Estimates, from a fitted model

Columns: ML-estimated lattice constant a [ångströms]; ML-estimated volume modulus [GPa]
cubic Fe0.54Al1.46 intermetallic [Pm-3m] = 5.264 115
tetragonal rubidium potassium zinc oxide Rb0.1K1.9Zn6O7 [P42nm] = 9.93 95
cubic Ti0.9Hf0.1Pt1.01Sn intermetallic [F-43m] = 6.200 142
tetragonal potassium barium aluminum nitride KBaAl3N4 [I41/a] = 8.49 109
cubic potassium iron fluoride K6FeF8 [Fm-3m] = 8.00 38.1
tetragonal thallium sulfide Tl5S3 [I4/mcm] = 8.38 20.1
cubic cerium nickel germanide Ce6Ni16Ge7 [Fm-3m] = 7.15 116
hexagonal PrCd2Cu9 intermetallic [P63/mmc] = 5.507 107